Al2Fe5Bi8Ru5 (No. 87); ML-DFT (r2SCAN); C66 37.8 GPa
VCoB2 (P21/m); ML-DFT (r2SCAN); C66 221.2 GPa
Zr4C3 (No. 12); ML-DFT (r2SCAN); C66 123.4 GPa
Sc11Bi2B3Ir5 (No. 63); ML-DFT (r2SCAN); C66 49.8 GPa
Y4Te3S4 (No. 12); ML-r2SCAN+rVV10; C66 27.9 GPa
B5H8Cl4O4 (Cc); ML-r2SCAN+rVV10; C66 5.4 GPa
Ag2Ni9Ga (No. 123); ML-DFT (r2SCAN); C66 107.9 GPa
Sr3Pt4Ge2 (No. 12); ML-DFT (r2SCAN); C66 23.2 GPa
YCeAs (No. 139); ML-DFT (r2SCAN); C66 56.5 GPa
Pt3Sc (No. 59); ML-DFT (r2SCAN); C66 74.2 GPa
Ga5Mn4Pt (No. 123); ML-DFT (r2SCAN); C66 55.8 GPa
CuAu2In (No. 139); ML-DFT (r2SCAN); C66 30.8 GPa